Learned estimates of DFT results for materials that may not exist

## amorphous SiO2/HfO2 with an oxide layer of 50% Dy and 50% Y
ML-r²SCAN results
remark: a learned potential made the glass; this method failed a lab check; the HfO2 is largely crystalline
threshold shift: -0.390 V

## HoMg(100) [Pm-3m]/AlGaAs2(112) [P-4m2] [zincblende (110)] junction
ML-r2SCAN+rVV10 results
remark: this method failed a lab check
work of separation: 2.37 J/m²

## MgGeN2(010) [Pna21]/ZnAl2O4(110) [Fd-3m] heterojunction
ML-r2SCAN+rVV10 with HSE06 band edges results
valence offset (film less substrate): 1.18 eV

## Li(110) [Im-3m]/CoS2(100) [Pa-3] junction
ML-r2SCAN+rVV10 results
remark: this method failed a lab check
work of separation: 2.16 J/m²

## tetragonal AuRhSc2 in P4/mmm
ML-r²SCAN results
formation energy: -0.94 eV per atom

## tetragonal AgCuPd6 in P4/mmm
ML-r²SCAN results
resistivity at 300 K: 8.5 μΩ cm

## In0.625Ga0.375As/AlAs0.625Sb0.375 on GaAs0.375Sb0.625(001)
ML-HSE06 + SOC results
remark: this method failed a lab check
hole barrier from the first layer into the second: 0.08 eV

## amorphous As28In21Se51
ML-r2SCAN with HSE06's shift results
remark: a learned potential made the glass; this method failed a lab check
estimated Tauc gap: 1.32 eV

## monoclinic AgTlNaSbF6 in P21, (001) facet
ML-r²SCAN results
ionization potential: 6.06 eV

## Fd-3m Co3O4(100) on Fd-3m Ge(111)
ML-r2SCAN+rVV10 results
remark: this method failed a lab check
work of separation: 2.33 J/m²

## glassy silicon magnesium oxynitride (Mg/(Si+Mg) = 0.39, N/(N+O) = 0.39)
ML-r²SCAN results
remark: a learned potential made the glass
formation energy: -2.15 eV/atom

## amorphous Si51Sr49 oxynitride with 29% N
ML-r²SCAN results
remark: a learned potential made the glass
formation energy: -2.57 eV/atom

## Sr2CuAl in R3m
ML-r²SCAN results
estimated band gap: 0.00 eV

## monoclinic AuCsSiSe3 in C2/m
ML-r2SCAN+rVV10 results
estimated band gap: 1.82 eV

## Na2PdSnF8 in P-1
ML-r²SCAN results
mean electron effective mass: 7.4 electron masses

## orthorhombic C2H12N6O6S2Mg in Fdd2
ML-r2SCAN+rVV10 results
shear modulus: 11.4 GPa

## triclinic C12H19NOZn in P-1, V_Zn defect
ML-r2SCAN with HSE06 band edges results
remark: further charges may be stable
transition level above valence band (0/-1): 2.37 eV

## rhombohedral Ta9W4 in R-3m
ML-r²SCAN results
formation energy: -0.02 eV per atom

## non-crystalline Fe0.38Ir0.34Co0.28
ML-r²SCAN results
remark: a learned potential made the glass
density: 12.65 g/cm³

## Ba2Pd6InP in R-3m
ML-r²SCAN results
resistivity at 300 K: 58 μΩ cm

## Li2La3Y3Ge2S14 in C2
ML-r²SCAN results
estimated band gap: 2.28 eV

## rhombohedral Ag9Te15Ir2S9Br9 in R3m
ML-r2SCAN+rVV10 results
estimated band gap: 0.97 eV

## monoclinic Zn5Si2O8Cl2 in P21/c
ML-r²SCAN results
electronic permittivity: 2.95

## monoclinic Ag2Nb2GeF19 in Cm
ML-r2SCAN and r2SCAN+rVV10 results
static dielectric constant: 7.1